Estimates for ideal, clean interfaces

CuInSe2 (110) grown on MgSiAs2 (001) by ML-r2SCAN+rVV10 → work of separation 0.83 J/m²
KHoS2 (0001) grown on CaF2 (110) by ML-r2SCAN+rVV10 → work of separation 0.29 J/m²
SnO2 (100) grown on SrS (100) by ML-r2SCAN+rVV10 → work of separation 0.69 J/m²
R-3m CaCN2(01-12) on Cmc21 Si2N2O(110) by ML-r2SCAN+rVV10 → work of separation 1.63 J/m²
Ta3Al2C (110) grown on LaPb3 (110) by ML-r2SCAN+rVV10 → work of separation 2.3 J/m²
WB2 (0001) grown on WC (10-11) by ML-r2SCAN+rVV10 → work of separation 5.46 J/m²
Li (110)/TiSi (110) (FeB structure) interface by ML-r2SCAN+rVV10 (remark: this method has passed no lab check, and failed one on pairs that react) → work of separation 1.79 J/m²
Im-3m V(110) on Fm-3m LiCl(100) by ML-r2SCAN+rVV10 (remark: this method failed a lab check: work of separation) → work of separation 0.54 J/m²
P4/mbm Ta3B2(100) on Fd-3m HfMo2(111) by ML-r2SCAN+rVV10 → work of separation 5.3 J/m²
Fm-3m Ca(100) on F-43m NbRuSb(100) by ML-r2SCAN+rVV10 (remark: this method failed a lab check: work of separation) → work of separation 1.98 J/m²
Sc5Si3 (10-10) grown on Mo5Ge3 (110) by ML-r2SCAN+rVV10 → work of separation 3.26 J/m²
Fm-3m Rh(100) on Pnma YCuS2(100) by ML-r2SCAN+rVV10 (remark: this method failed a lab check: work of separation) → work of separation 2.25 J/m²
Bi2Ir2O7 (100) grown on cubic NbN (100) by ML-r2SCAN+rVV10 → work of separation 2.59 J/m²
PtIn2 (111) grown on IrO2 (101) by ML-r2SCAN+rVV10 → work of separation 1.61 J/m²
Ti8C5 (01-12) grown on Pm (0001) by ML-r2SCAN+rVV10 → work of separation 2.55 J/m²
Fd-3m ZnAl2S4(111) on R-3m RbDyO2(0001) by ML-r2SCAN+rVV10 → work of separation 0.82 J/m²
Co2B (101) grown on PtGe2 (101) by ML-r2SCAN+rVV10 → work of separation 2.92 J/m²
Fm-3m Cs2SnCl6(100) on Fm-3m PbSe(111) by ML-r2SCAN+rVV10 → work of separation 0.29 J/m²
SnSe (100) [Pnma] grown on Pr2O2Se (0001) by ML-r2SCAN+rVV10 → work of separation 0.5 J/m²
PtSb (10-11) grown on VB2 (10-12) by ML-r2SCAN+rVV10 → work of separation 3.12 J/m²
GaSb (111)A grown on ZnTiO3 (0001) by ML-r2SCAN+rVV10 → work of separation 0.83 J/m²
V (100) grown on RbGeI3 (100) by ML-r2SCAN+rVV10 (remark: this method failed a lab check: work of separation) → work of separation 1.58 J/m²
Ba2ZnBi2 (010) grown on PbCl2 (001) by ML-r2SCAN+rVV10 → work of separation 0.54 J/m²
P63/mmc BN(0001) on F-43m InAs(111)A by ML-r2SCAN+rVV10 → work of separation 0.34 J/m²